Estimated by a model fitted to DFT

| compound | theory | remark | work of separation [J/m²] |
|---|---|---|---|
| Fd-3m HfMo2(111) on Fm-3m Li2Te(110) | ML-r²SCAN+rVV10 | this method failed a lab check: work of separation | 1.54 |